Output of a DFT surrogate for possibly hypothetical materials:

BaCd2F6 [C2/m] by ML-r²SCAN → estimated gap slope with log volume -0.52 eV
YZrCo8Ge2 [P6/mmm] by ML-r²SCAN → interband ε2 (0.75 eV) 62
chromium(VI) oxide [R-3c] by ML-r²SCAN → elastic constant (C13) 13 GPa
Y3AuZn3Tl2 [P-62m] by ML-r²SCAN → transverse sound speed 2.07 km/s